Surrogate-model predictions for real and hypothetical materials (not calculations)

We ran ML-r2SCAN on BaZn₂Ti₂O₇ (space group Imm2, No. 44) and found that its bulk elastic modulus is 112 GPa.
We ran ML-r2SCAN on LaPd₆In (space group P4/mmm, No. 123) and found that its bulk elastic modulus is 135 GPa.
We ran ML-r2SCAN on GdNi₂Si₂ (space group P2/m, No. 10) and found that its bulk elastic modulus is 143 GPa.
When UO₄ (space group P4/mbm, No. 127) is calculated with ML-r2SCAN, the bulk elastic modulus is 83 GPa.
When Li₂Pt₃ (space group Pbam, No. 55) is calculated with ML-r2SCAN, the bulk elastic modulus is 145 GPa.
When ZrAu₂Zn₆ (space group C2/m, No. 12) is calculated with ML-r2SCAN, the bulk elastic modulus is 115 GPa.
When Cu2PtCo (space group Fm-3m) is calculated with ML-r2SCAN, the bulk elastic modulus is 196 GPa.
When Cu₂HgSiSeS₃ (space group Cm, No. 8) is calculated with ML-r2SCAN, the bulk elastic modulus is 76 GPa.
We ran ML-r2SCAN on Mg13Si5O12Ge6 (space group C2/m) and found that its bulk elastic modulus is 110 GPa.
When Y₂Ru₃Ga (space group R-3m, No. 166) is calculated with ML-r2SCAN, the bulk elastic modulus is 149 GPa.
When Zn2MnF6 (space group P-31m) is calculated with ML-r²SCAN+U+rVV10, the bulk elastic modulus is 104 GPa.
We ran ML-r²SCAN+U on Ba2MoF8 (space group C2/m) and found that its bulk elastic modulus is 48.1 GPa.
When Sc₂ZrIr (space group Cmcm, No. 63) is calculated with ML-r2SCAN, the bulk elastic modulus is 98 GPa.
When monoclinic Y₂MoO₆ is calculated with ML-r²SCAN+U, the bulk elastic modulus is 123 GPa.
We ran ML-r2SCAN on Sc2Ag3Rh (space group P63/mmc) and found that its bulk elastic modulus is 108 GPa.
When Ti₂AlGaCu₂Ge₂ (space group P6₃/mmc, No. 194) is calculated with ML-r2SCAN, the bulk elastic modulus is 129 GPa.
We ran ML-r2SCAN on Sc2Ru5AlB2 (space group Pmmm) and found that its bulk elastic modulus is 216 GPa.
When Sm₁₀Pa₅Ga₆Si₃ (space group I4/mcm, No. 140) is calculated with ML-r2SCAN, the bulk elastic modulus is 70 GPa.
When YNi₄₂Sn₃Ru₇W₁₄ (space group C2/m, No. 12) is calculated with ML-r2SCAN, the bulk elastic modulus is 249 GPa.
We ran ML-r²SCAN+rVV10 on Sr₄NdSc₄BiTe₁₃ (space group Pnma, No. 62) and found that its bulk elastic modulus is 43.5 GPa.
When C₆H₃O₄Br₂At (space group P2₁/c, No. 14) is calculated with ML-r²SCAN+rVV10, the bulk elastic modulus is 15.1 GPa.
We ran ML-r2SCAN on OV₄Mo (space group F-43m, No. 216) and found that its bulk elastic modulus is 240 GPa.
When CaSbF₅ (space group P2₁/c, No. 14) is calculated with ML-r2SCAN, the bulk elastic modulus is 34.2 GPa.
When La₂Ni₁₁Mo₆As₄P₃ (space group Cmcm, No. 63) is calculated with ML-r²SCAN+rVV10, the bulk elastic modulus is 191 GPa.
We ran ML-r2SCAN on SrAg4Ga2 (space group I4/mmm) and found that its bulk elastic modulus is 73 GPa.
We ran ML-r2SCAN on Zr7Sc2AlN2 (space group P6mm) and found that its bulk elastic modulus is 116 GPa.
We ran ML-r2SCAN on SrRuGa₃ (space group C2/m, No. 12) and found that its bulk elastic modulus is 77 GPa.
When Ba3SnN (space group P4/mmm) is calculated with ML-r2SCAN, the bulk elastic modulus is 35.0 GPa.
When Ho3Zr3TaN8 (space group R-3m) is calculated with ML-r2SCAN, the bulk elastic modulus is 210 GPa.
When Ni₃P₂ (space group C222₁, No. 20) is calculated with ML-r2SCAN, the bulk elastic modulus is 182 GPa.
We ran ML-r²SCAN+rVV10 on Si₈H₁₂N₂O₈Zn (space group P2₁/c, No. 14) and found that its bulk elastic modulus is 20.2 GPa.
When AgBiTeS (space group Pc, No. 7) is calculated with ML-r²SCAN+rVV10, the bulk elastic modulus is 45.8 GPa.